ML-r2SCAN predicts that HfO2 covered by Fe3W (remark: a learned potential made the glass) has an unrelaxed work of separation of 2.55 J m-2.

ML-r2SCAN predicts that Ga3Hf on amorphous HfSiO4 (remark: a learned potential made the glass) has an unrelaxed work of separation of 0.59 J m-2.

ML-r2SCAN predicts that largely disordered AlLu on amorphous Al2O3 with 7 O/nm² between them (remark: a learned potential made the glass) has an unrelaxed work of separation of 3.14 J m-2.

ML-r2SCAN gives Al2O3 covered by largely disordered Y3Pt, interfacial oxygen 2 nm⁻² (remark: a learned potential made the glass) an unrelaxed work of separation of 4.01 J m-2.

ML-r2SCAN predicts that ZrO2 covered by crystalline TaTc (remark: a learned potential made the glass) has an unrelaxed work of separation of 3.31 J m-2.

ML-r2SCAN predicts that crystalline Ti3PdN4 on amorphous SiO2 (remark: a learned potential made the glass) has an unrelaxed work of separation of 0.70 J m-2.

ML-r2SCAN predicts that ZrO2 covered by largely disordered Pt3Sr (remark: a learned potential made the glass) has an unrelaxed work of separation of 2.67 J m-2.

ML-r2SCAN predicts that crystalline Ti3MoN4 on amorphous HfO2 (remark: a learned potential made the glass) has an unrelaxed work of separation of 1.86 J m-2.

ML-r2SCAN predicts that ZrO2 covered by crystalline TaNb (remark: a learned potential made the glass) has an unrelaxed work of separation of 3.52 J m-2.

ML-r2SCAN predicts that SiO2 covered by largely disordered PtTi (remark: a learned potential made the glass) has an unrelaxed work of separation of 2.62 J m-2.

ML-r2SCAN gives AlHf on amorphous HfO2 (remark: a learned potential made the glass) an unrelaxed work of separation of 2.83 J m-2.

ML-r2SCAN predicts that Sb3Si on amorphous ZrO2 (remark: a learned potential made the glass) has an unrelaxed work of separation of 0.48 J m-2.

ML-r2SCAN gives HfSiO4 covered by Pt3Ag (remark: a learned potential made the glass) an unrelaxed work of separation of 0.72 J m-2.

ML-r2SCAN predicts that SiO2 covered by NbSr (remark: a learned potential made the glass) has an unrelaxed work of separation of 2.62 J m-2.

ML-r2SCAN gives ZrO2 covered by largely disordered NiZr (remark: a learned potential made the glass) an unrelaxed work of separation of 4.23 J m-2.

ML-r2SCAN gives ZrO2 covered by MoSb (remark: a learned potential made the glass) an unrelaxed work of separation of 0.37 J m-2.

ML-r2SCAN predicts that HfO2 covered by GaSc (remark: a learned potential made the glass) has an unrelaxed work of separation of 3.23 J m-2.

ML-r2SCAN gives largely disordered IrLu on amorphous ZrO2 (remark: a learned potential made the glass) an unrelaxed work of separation of 4.79 J m-2.

ML-r2SCAN predicts that ZrO2 covered by crystalline NbZrN2 (remark: a learned potential made the glass) has an unrelaxed work of separation of 2.41 J m-2.

ML-r2SCAN predicts that Al2O3 covered by Ru3Zr, interfacial oxygen 4.5 nm⁻² (remark: a learned potential made the glass) has an unrelaxed work of separation of 2.85 J m-2.

ML-r2SCAN gives SiO2 covered by Ti3Ag (remark: a learned potential made the glass) an unrelaxed work of separation of 1.57 J m-2.

ML-r2SCAN gives HfO2 covered by crystalline Zr3MoC4 (remark: a learned potential made the glass) an unrelaxed work of separation of 1.80 J m-2.

ML-r2SCAN predicts that HfSiO4 covered by crystalline Zr3Ta (remark: a learned potential made the glass) has an unrelaxed work of separation of 3.10 J m-2.

ML-r2SCAN gives ZrO2 covered by crystalline Mo3Pd (remark: a learned potential made the glass) an unrelaxed work of separation of 2.66 J m-2.